- Ni7Y3Si4 (No. 12): ML-HSE06 predicted VBM–CBM gap 0.0 eV
- Ca2CuC2F5 (Fddd): ML-HSE06 predicted VBM–CBM gap 3.4 eV
- Co3RhSe8 (C2/m): ML-HSE06 predicted VBM–CBM gap 0.0 eV
- C12H19BiCl2N2 (No. 2): ML-HSE06 predicted VBM–CBM gap 4.5 eV
- CuLiTl2Cl6 (No. 225): ML-HSE06 predicted VBM–CBM gap 0.6 eV
- Y5Te2Se2I (No. 123): ML-HSE06 predicted VBM–CBM gap 0.0 eV
- Au2CuSbTe4 (No. 2): ML-HSE06 predicted VBM–CBM gap 0.0 eV
- ZrPbCa2O6 (No. 227): ML-HSE06 predicted VBM–CBM gap 3.6 eV
- C10H5IO3 (No. 2): ML-HSE06 predicted VBM–CBM gap 3.0 eV
- gadolinium zirconate (No. 129): ML-HSE06 predicted VBM–CBM gap 4.4 eV
- Ta12As9S8 (No. 160): ML-HSE06 predicted VBM–CBM gap 0.0 eV
- Ba6Te8As7At3Pb2 (No. 4): ML-HSE06 predicted VBM–CBM gap 1.3 eV
- Ag3Sb3Te2 (No. 123): ML-HSE06 predicted VBM–CBM gap 0.0 eV
- Al4Sc4C3N3O (No. 166): ML-HSE06 predicted VBM–CBM gap 0.0 eV
- Cu2O(SeO4) (Pnnm): ML-HSE06 predicted VBM–CBM gap 3.0 eV
- Ru2I2F15 (No. 1): ML-HSEsol predicted VBM–CBM gap 2.3 eV